Surrogate-model predictions

monoclinic HfO2, Ni_Hf-O_Hf pair; ML-predicted HSE06; reaction energy gain for Ni_Hf(-2) + O_Hf(-3) → Ni_Hf–O_Hf(-5): -0.42 eV
monoclinic ZrO2 (P21/c), Lu in place of one Zr atom next to substitutional Nb on the Zr sublattice; estimated HSE06; energy gain upon Lu_Zr(-1) + Nb_Zr(+1) → Lu_Zr–Nb_Zr(0): 0.28 eV
4H-SiC, nearest-neighbor pair of interstitial Na and a S_C substitution; ML-HSE06; neutral complex dissociation energy: 0.46 eV
2H-MoS2 (P63/mmc), lutetium atom occupying a molybdenum site paired with an extra, interstitial nitrogen atom; surrogate HSE06; binding energy in the neutral charge state: 1.49 eV
zinc-blende CdTe (F-43m), interstitial F atom paired with the Fe interstitial at nearest-neighbour distance; estimated HSE06; binding energy (attraction positive) for F_i(-1) + Fe_i(+2) → F_i–Fe_i(+1): 0.83 eV
wurtzite GaN, Be at an interstitial site adjacent to substitutional La on the Ga site; ML-HSE06; binding energy with pair and constituents neutral: 0.44 eV
C (Fd-3m), N_i defect next to a single Cl interstitial; ML-estimated HSE06; complex binding energy, Cl_i(0) + N_i(-1) → Cl_i–N_i(-1): 2.69 eV
wurtzite AlN, substitutional Mg on the Al site immediately neighbouring the Cl interstitial; ML-estimated HSE06; Fermi-level-dependent binding energy at mid-gap: 1.12 eV
sapphire (Al2O3), C on Al's site next to Fe on Al's site; ML-HSE06; neutral complex dissociation energy: 1.79 eV
bixbyite In2O3, substitutional Ga on the In site immediately neighbouring As substituting for O; estimated HSE06; binding energy of the -1 complex: 0.55 eV
HfZrO4 (Pc), nearest-neighbour pair of the Ag-on-Hf substitution and substitutional Al on the Zr site, an ordered alloy; ML-HSE06; binding energy when E_F lies at mid-gap: -0.05 eV
germanium, Li_i-Li_i pair; ML-estimated HSE06; pair binding energy for a Fermi level at the conduction band's bottom: 0 eV
α-quartz SiO2, complex of a Cd_Si substitution and a Cu atom at an interstitial site; ML-predicted HSE06; binding energy in the neutral charge state: 7.28 eV
β-Ga2O3, P_O-Li_i pair; estimated HSE06; binding energy (positive if they attract) (P_O(-1) + Li_i(+1) → P_O–Li_i(0)): 0.56 eV
hexagonal La2O3, Ge on La's site next to N on O's site; surrogate HSE06; neutral complex dissociation energy: 2.66 eV
MgO, Sc-on-Mg substitution neighboring vanadium at an interstitial site; estimated HSE06; pair binding energy (positive means attraction) for Sc(Mg)^{+1} + vanadium(i)^{+3} ⇌ (Sc(Mg)-vanadium(i))^{+4}: -1.41 eV